Output of a DFT surrogate for known or invented materials (not simulated directly)

ML-r²SCAN+rVV10 run on film of rhombohedral Ti2O3(0001) on monoclinic As2Te3(001) (remark: this method failed a lab check) finished: work of separation = 1.60 J/m^2
ML-r2SCAN run on Mn2PtZn (P63/mmc) finished: bare plasma frequency ω_pl = 3.81 eV
ML-r2SCAN run on CaReO3 (No. 167), neutral V_O defect, O-rich conditions finished: E_form = 4.86 eV
ML-r2SCAN run on BaGdIn2Co6Si2 (P2/m) finished: ρ(300 K) = 35.4 μΩ·cm